Properties predicted by machine learning for known or invented materials

With ML-GGA-PBEsol, we obtain for the (001) surface of BaLaZr3Os2GeS [P4/nmm] an electron work function of 1.65 eV. With ML-r²SCAN, we obtain for ScPdPtIn [F-43m] a bulk modulus K of 147 GPa. With ML-HSE, we obtain for rubidium rhodium oxide (Rb5RhO4) [No. 12] a predicted E_g of 1.84 eV. With ML-r2SCAN+rVV10, we obtain for a neutral vacancy on the S sublattice in CIn12S2Se9 [No. 2] (S-rich) an E_f of 2.11 eV. Calculations on the GaAs(110)–Au2Pb interface with ML-r2SCAN with HSE06 band edges (remark: this method failed a lab check) yield an electron Schottky barrier of 0.83 eV. With ML-r²SCAN, we obtain for platinum dissolved at low concentration in fcc Sc a solution energy relative to the elemental solute of -2.36 eV. With ML-r²SCAN, we obtain for amorphous silicon barium oxynitride (Si0.63Ba0.37O0.884N0.497) (remark: a learned potential made the glass) an ε(0) of 10.8. With ML-r²SCAN, we obtain for H2O14SrTiV4 [No. 2] a static relative permittivity of 15.4. Calculations on aluminum oxide (Al32O47) [No. 3] with ML-r²SCAN yield an effective mass of a hole (m*_h) of 6.8 m0. With ML-r2SCAN+rVV10, we obtain for a-B0.54Al0.34Mg0.12Ox (remark: a learned potential made the glass) a formation energy per atom (E_form) of -2.81 eV/atom. With ML-r²SCAN, we obtain for a (10-14) slab of titanium tantalum telluride (Ti2Ta2Te3) [No. 166] an electron work function of 4.03 eV. With ML-r2SCAN+rVV10 with HSE06 band edges, we obtain for a Fd-3m LaRu2(111) contact on Cmc21 Si2N2O(110) (remark: this method failed a lab check) an electron Schottky barrier of 3.54 eV.